barium magnesium germanide (BaMgGe) (space group #62), neutral Mg vacancy (V(Mg)), in the magnesium-rich limit by ML-DFT-r2SCAN → defect formation energy 1.17 eV
hafnium aluminum phosphide (HfAlP) (space group #62), neutral P vacancy (V(P)), in the phosphorus-rich limit by ML-DFT-r2SCAN → defect formation energy 2.75 eV